Surrogate-model predictions

When Ca on Ga's site next to W on Ga's site in wurtzite GaN in P63mc is calculated with surrogate HSE (remark: shallow levels aren't counted), the transition level above valence band (+1/0) is 2.38 eV.
When substitutional As on the O site paired with a vacancy on the Hf sublattice in HfO2 (hafnium oxide) in Pca21 is calculated with ML-estimated HSE (remark: shallow levels aren't counted), the transition level above valence band (+3/+1) is 2.49 eV.
We ran estimated HSE on substitutional Bi on the Si site paired with substitutional In on the C site in 4H-SiC (remark: shallow levels aren't counted) and found that its transition level above valence band (+2/+1) is 0.58 eV.
We ran ML-predicted HSE on substitutional Si on the O site paired with substitutional Ta on the Al site in α-Al2O3 in R-3c (remark: shallow levels aren't counted) and found that its transition level above valence band (-2/-4) is 7.93 eV.
We ran ML-predicted HSE on substitutional K on the Si site paired with substitutional Zr on the Si site in alpha-quartz SiO2 in P3221 (remark: shallow levels aren't counted) and found that its transition level above valence band (+2/+1) is 0.06 eV.